BaIr on an a-SiO2 substrate by ML-r2SCAN meta-GGA (remark: a learned potential made the glass; this method failed a lab check) => effective work function 2.83 eV
La0.5Y0.5Al0.5In0.5O3/BiGaO3 interface on a (001) K0.5Ag0.5TaO3 substrate by an ML model of a dielectric-dependent hybrid + spin-orbit coupling (remark: this method failed a lab check) => hole barrier from the first layer into the second -1.15 eV
Ni3Al2 (P4/mmm), (210) surface by ML-r2SCAN meta-GGA => surface energy 2.24 J/m2
amorphous Mg29.4Zr9.8Al7.5O39.4N13.9 by ML-r2SCAN meta-GGA (remark: a learned potential made the glass) => static dielectric constant 13.9
Zn2VO3(AsO4) (Cm, monoclinic), (010)-oriented surface, from the bulk band edges by ML-r2SCAN meta-GGA => ionization energy 7.50 eV
ScTi3N4 (R-3m), (10-11) surface by ML-r2SCAN meta-GGA => work function 3.23 eV
(20-21)-oriented ThMg27B56 surface (P6/m, hexagonal) by ML-r2SCAN meta-GGA => work function 3.73 eV
PbTiTeO6 (P312, trigonal) by ML-r2SCAN meta-GGA (remark: without LO-TO splitting) => highest zone-center phonon frequency 688 cm-1
a-Ga0.6V0.4O1.9 on GaN by ML-r2SCAN with hybrid band edges (remark: a learned potential made the glass; this method failed a lab check) => electron barrier 1.10 eV
amorphous zinc titanium tantalum boron oxide (Zn0.51Ti0.22Ta0.17B0.1O1.525) by ML-r2SCAN with HSE06's shift (remark: a learned potential made the glass; this method failed a lab check) => estimated Tauc gap 4.25 eV
Pd (Fm-3m), dilute As solute by ML-r2SCAN meta-GGA => heat of solution from its element -0.95 eV
AgNbO3/SrZrO3 interface on a (001) SrTiO3 substrate by an ML model of a dielectric-dependent hybrid + spin-orbit coupling (remark: this method failed a lab check) => electron barrier from the first layer into the second 2.42 eV